Surrogate-model predictions

crystal & space group & case & functional & result \\
\hline
TiSi2 & Fddd & fluorine migration by the interstitial mechanism, C54 & estimated r2SCAN & kinetic barrier to long-range diffusion 0.99 eV \\
AlN & P63mc & Ta_int [+5], wurtzite & ML-estimated r2SCAN & migration barrier 2.24 eV \\
HfO2 & Pca21 & Ag migration by the interstitial mechanism, polar orthorhombic, charge -1 & ML-r2SCAN & migration enthalpy 1.21 eV \\
zinc-blende BAs & - & Ru interstitial, q = +2 & estimated HSE06 & kinetic barrier to long-range diffusion 2.7 eV \\
ZnO & P63mc & interstitial Al atom carrying total charge +1, wurtzite & ML-HSE06 & migration barrier 1.1 eV \\
CdTe & - & Ru interstitial, q = 0, zinc-blende & ML-HSE06 & rate-limiting migration barrier 0.81 eV \\
Si & - & vacancy-mediated La_Si (V_Si partner) in charge state 0, diamond-cubic & ML-estimated r2SCAN & activation energy for migration 2.89 eV \\
CaF2 & Fm-3m & Br_i in the -1 charge state, fluorite-type & surrogate HSE06 & activation energy for migration 0.72 eV \\
Rh & - & Pd_Rh with a neighbouring V_Rh, fcc & estimated r2SCAN & kinetic barrier to long-range diffusion 1.82 eV \\
In2O3 & Ia-3 & Ga migration by the vacancy mechanism, bixbyite, on In's site, paired with a vacancy of In, charge -3 & ML-predicted r2SCAN & diffusion barrier 2.16 eV \\
GeO2 & - & Pt atom at an interstitial site in the +1 charge state, α-quartz & ML-r2SCAN & activation energy for migration 0.68 eV \\
MoS2 & P63/mmc & vanadium migration by the interstitial mechanism, bulk 2H, charge +1 & estimated r2SCAN & migration barrier 1.06 eV \\
GaSb & F-43m & Zr migration by the vacancy mechanism, zinc-blende, on Ga's site, paired with a vacancy of Ga, charge -2 & ML-estimated HSE06 & rate-limiting migration barrier 1.9 eV \\
zircon, ZrSiO4 & - & 0 state of Sb on interstitial sites & ML-predicted r2SCAN & hopping barrier for long-range diffusion 0.39 eV \\
SiC & P63mc & Ru_int, q = +3, 4H & ML-estimated r2SCAN & migration energy 2.91 eV \\
BeO & - & F_O–V_O pair in the +1 charge state, wurtzite & ML-r2SCAN & migration energy 4.7 eV \\